{"compound": "RbBS3", "space_group": "P21/c", "system": "substitutional As on the S site (As_S)", "method": "ML-r²SCAN with HSE06 band edges", "remark": "further charges may be stable", "(0/1-) CTL above the VBM [eV]": 1.33}
{"compound": "HgReTl2ICl7", "space_group": "C2/c", "method": "ML-r²SCAN+rVV10", "CBM effective mass [m0]": 4.5}
{"compound": "InAs/InxAl1−xSb (x = 0.125), coherently strained to (001)-oriented AlSb", "method": "ML-HSE06 + SOC", "remark": "this method failed a lab check", "CBM of In0.125Al0.875Sb relative to InAs [eV]": 1.49}
{"compound": "WNaKO2F4", "space_group": "P4/nmm", "method": "ML-HSE06", "predicted Eg [eV]": 4.84}